Learned estimates of DFT results for real and hypothetical materials:

With ML-r2SCAN+rVV10 with HSE06 band edges, we obtain for monoclinic Y2SiO5(11-1) covered by cubic FeRh(100), lattice match 2 (remark: this method failed a lab check) a φBn of 2.31 eV.
With ML-r2SCAN+rVV10 with HSE06 band edges, we obtain for orthorhombic LaInO3(110) covered by cubic Nb3Pt(111) (remark: this method failed a lab check) a φBn of 0.99 eV.
With ML-r2SCAN+rVV10 with HSE06 band edges, we obtain for P-6m2 MoC(10-10) on Fm-3m PbF2(111) (remark: this method failed a lab check) a φBn of 2.93 eV.
Calculations on zinc-blende BeTe(110) covered by CsCl-type PrHg(110) with ML-r2SCAN+rVV10 with HSE06 band edges (remark: this method failed a lab check; 4f levels left out) yield a φBn of 1.07 eV.